These calculated values have been blurred a little, so none is exact

| compound | space group | case | functional | remark | result |
|---|---|---|---|---|---|
| α-quartz SiO2 | - | single F atom replacing O in the first coordination shell of the Si vacancy | approximate HSE06 | - | thermodynamic charge transition level (0/-1) from the valence band 3.33 eV |
| wurtzite AlN | - | complex of the H_i defect and a single N interstitial at nearest-neighbour separation | approximate HSE06 | - | transition level above valence band (0/-2) 4.8 eV |
| diamond cubic Si | - | nearest-neighbor pair of a C_i interstitial and Bi in place of one Si atom | approximate HSE06 | the host may rearrange around Bi_Si–C_i(0); the host may rearrange around Bi_Si–C_i(-1) | 0/-1 charge-state transition energy above the VBM 0.49 eV |
| rutile TiO2 | - | H_i defect directly beside a vacant O site | approximate HSE06 | sensitive to the host's soft mode; v_O–H_i(+3) may not be converged; the atom fills the vacancy | thermodynamic charge transition level (+3/+1) from the valence band 2.55 eV |
| cassiterite (SnO2) | - | complex of a niobium atom occupying a tin site and a missing oxygen atom | approximate HSE06 | - | ε(+3/+1) − E_V 2.16 eV |
| cubic ZnS | - | Cl on the S sublattice with the Cl-on-S substitution as its nearest neighbour | approximate HSE06 | the host may rearrange around Cl_S–Cl_S(0) | ε(+2/0) referenced to the valence band edge 2.77 eV |
| monoclinic HfO2 | - | Si_Hf-F_i pair | approximate HSE06 | some electrons of Si_Hf–F_i(-3) may be the host's own; Si_Hf–F_i can rearrange into a lower defect | transition level for -1/-3 relative to the VBM 5.37 eV |
| hexagonal La2O3 | - | Ge_La-H_i pair | approximate HSE06 | the host may rearrange around Ge_La–H_i(0); the host may rearrange around Ge_La–H_i(-2) | position of the 0/-2 level above the VBM 3.82 eV |
| cubic Y2O3 | - | fluorine in place of one oxygen atom paired with a fluorine atom occupying an oxygen site | approximate HSE06 | - | transition level above valence band (-1/-2) 5.89 eV |
| zinc-blende GaAs | F-43m | Se_As substitution paired with a Si_Ga substitution | approximate HSE06 | - | ε(+2/0) above the valence band maximum 0.95 eV |
| fluorite CaF2 | - | first-neighbour pair formed by Na substituting for Ca and one Na atom in place of a host Ca atom | approximate HSE06 | - | ε(0/-1) − E_V 1.39 eV |
| 4H-SiC | P63mc | Be_Si-Ge_Si pair | approximate HSE06 | Be_Si–Ge_Si(+1) may not be converged; at or just beyond a band edge in HSE06 | location of ε(+1/0) above the valence band edge -0.08 eV |
| diamond | - | carbon vacancy | approximate HSE06 | - | position of the +1/0 level above the VBM 0.63 eV |
| α-Al2O3 | - | substitutional lanthanum on the aluminum sublattice beside fluorine replacing an oxygen atom | approximate HSE06 | the host may rearrange around F_O–La_Al(+3) | transition level above valence band (+3/+2) -0.51 eV |
| zinc-blende GaP | - | nearest-neighbour pair of the Mg-on-Ga substitution and the Ga monovacancy | approximate HSE06 | Mg_Ga–v_Ga(0) can rearrange into a lower defect; Mg_Ga–v_Ga(-1) can rearrange into a lower defect; Mg_Ga–v_Ga can rearrange into a lower defect | 0/-1 charge-state transition energy above the VBM 0.03 eV |
| sinoite (Si2N2O) | - | nearest-neighbor pair of a vacant Si site and the N vacancy | approximate HSE06 | v_N–v_Si can rearrange into a lower defect | thermodynamic +2/+1 level above the valence band 0.68 eV |